- (10-12)-oriented trigonal In2MgY3 surface (space group P-3m1, trigonal): ML-r2SCAN vacuum work function 3.7 eV
- (011)-oriented orthorhombic PtSrV surface (space group Pnma, orthorhombic): an ML model of the study of adsorption in HSE06+D4 (starting from r2SCAN's structures) H adsorption energy (HSE06+D4) -0.8 eV
- TiNi2Ga/In2AsP (001): ML-r2SCAN interface energy 0.4 J/m²
- (111)-oriented tetragonal Ga5MnTi2 surface (space group P4/mmm, tetragonal): ML-RPBE RPBE Ead(CO) -1.1 eV
- monoclinic Cl4F16KLi2Rb (space group C2/m, monoclinic): ML-r2SCAN formation energy from the elements -1.5 eV atom⁻¹
- Y (space group P63/mmc), dilute Si solute: ML-r2SCAN impurity solution energy relative to its pure element -1.1 eV
- monoclinic AlBa2CF5O3 (space group P2_1/c, monoclinic): ML-r2SCAN εs 8
- In0.4375Al0.5625As/GaAs0.375Sb0.625 on GaAs(110): ML-HSE06 with spin–orbit coupling (remark: this method failed a lab check) barrier height for electrons going from In0.4375Al0.5625As to GaAs0.375Sb0.625 0.0 eV
- P63/mmc Hf(0001) on F-43m InAs(111)B: ML-r2SCAN+rVV10 (remark: this method failed a lab check) ideal work of separation 3.2 J/m²
- triclinic AsHoNdO8Sb (space group P-1, triclinic): ML-r2SCAN, quasi-harmonic to first order mean linear thermal expansion coefficient at 300 K from r2SCAN 6 ×10⁻⁶ K⁻¹
- Fr2Ga2O(BO3)2 (space group P321): ML-r2SCAN formation energy from the elements -2.3 eV atom⁻¹
- a-Ga42Au34C24 (mass density 3.017 g cm⁻³): ML-r2SCAN+rVV10 (remark: a learned potential made the glass) modulus of elasticity 170 GPa
- amorphous SiO2/HfO2 with a mixed-oxide dipole layer (75% Ti, 25% Eu): ML-r2SCAN (remark: a learned potential made the glass; this method failed a lab check; the HfO2 is largely crystalline) ΔVT -0.14 V
- (011)-oriented orthorhombic Ni3Si surface (space group Pmmn, orthorhombic): ML-r2SCAN surface energy σ 2.2 J/m²
- platinum (001) on titanium dioxide (100) (rutile structure): ML-r2SCAN+rVV10 with HSE06 band edges n-type Schottky barrier height 0.6 eV
- La2PbAt2 (space group P-3m1), Sn on At's site: ML-HSE06 (remark: further charges may be stable) acceptor level (0/−) above Ev 0.2 eV